Y4Co3Ge8 (space group Pmm2) | ML-DFT-r2SCAN | intrinsic resistivity at 300 K 50 uOhm cm
tetragonal GaMg2CuS4 (space group I-42m, #121), interstitial Li atom | ML-r²SCAN with HSE06 band edges (remark: further charges may be stable) | charge-state transition level (0/+1) referenced to the VBM 2.9 eV
monoclinic Ga2Mg4Ge3SiN10 (space group P21, #4) | ML-r²SCANh | formation enthalpy -0.8 eV atom⁻¹
YCu2/GaSb(001) | ML-DFT-r2SCAN | γ_int -0.6 J m⁻²